None of the values below was calculated or measured; each is a machine-learned estimate of what the named method would yield. Some random noise has been added.

As for substitutional Be on the Si site sitting between the Cu3Se2 film and the Si (001) surface (remark: an idealized interface), the interface segregation energy (referenced to the dopant inside the semiconductor, negative if the best interface site attracts it) with ML-estimated r2SCAN meta-GGA comes out at -1.3 eV.
For reference, the ML-estimated HSE06 hybrid DFT pairing energy (energy cost of separating the pair) for neutral pair from neutral constituents for interstitial Pd next to interstitial Nb in zinc blende Si0.5Ge0.5 (ordered alloy) is 1.1 eV.
The value we adopt for the ML-estimated r2SCAN meta-GGA relaxed work of adhesion of Mg (0001)/Ti2N (111) with Cl at 0.71 monolayer coverage between film and substrate (remark: not checked against measurements) is 0.55 J/m2.
Method: ML-estimated r2SCAN meta-GGA; property: interfacial dopant segregation energy; structure: Ru at an interstitial site at the junction of Al and Si (110) (remark: an idealized interface); value: -2.99 eV.
The relaxed separation work (lower of the values for leaving the impurity on the film or on the substrate) that ML-estimated r2SCAN meta-GGA assigns to Ag (001)/WO2 (111) with an amount of N equivalent to 0.92 ML between film and substrate (remark: not checked against measurements) is 0.9 J/m2.
